Surrogate-model predictions (not first-principles results).

With ML-DFT-r2SCAN, we obtain for orthorhombic NaLiTaGa2Ni in Cmcm, No. 63 a ρ(300 K) of 40.0 μΩ-cm.
With ML-DFT-HSE06, we obtain for hexagonal LaBi3O6 in P63/mcm, No. 193 an optical dielectric constant of 4.95.
Calculations on AlAs/MgS0.3125Se0.4375Te0.25 on InP(110) with ML-HSE06+SOC (remark: this method failed a lab check) yield an E_v(AlAs) - E_v(MgS0.3125Se0.4375Te0.25) of 1.03 eV.
Calculations on Hf3Rh5 on O-terminated diamond(001) with ML-DFT-r2SCAN yield an interfacial energy per unit area (γ_int) of -3.51 J/m2.